* LiLuW₂O₈ (lithium lutetium tungsten oxide) in P2/c: ML-r²SCAN static dielectric constant 15.8
* Mg-Ti-In-Ga compound Mg₂TiIn₄Ga₂ in P6/mmm: ML-r²SCAN bulk modulus B 60 GPa